C₆H₅NO₅S (P1̄) | ML-r2SCAN+rVV10 | hole effective mass: 8.0 m_0
Gd₃Lu₅O₁₂ (I2₁2₁2₁) | ML-DFT (r2SCAN) | hole effective mass: 5.5 m_0
Cs₂SeO₂F₄ (I4/mmm) | ML-DFT (r2SCAN) | hole effective mass: 5.7 m_0
K2CoVS4 (Fddd) | ML-r2SCAN+rVV10 | hole effective mass: 3.7 m_0